MnZn2MgS4 in I-42m, Cr_Mg; ML-HSE (remark: further charges may be stable); transition level above valence band (+1/0) 0.96 eV
BVO in I4_1/amd, Ni_V; ML-DD-RSH-CAM (remark: further charges may be stable); transition level above valence band (+1/0) 0.73 eV
SnPtSe in Pca2_1, Cl_Se; ML-DD-RSH-CAM (remark: further charges may be stable); transition level above valence band (+1/0) 0.54 eV
yttrium fluoride in P6_3/m, Li_i; ML-r²SCAN with HSE06 band edges (remark: further charges may be stable); transition level above valence band (+1/0) 8.62 eV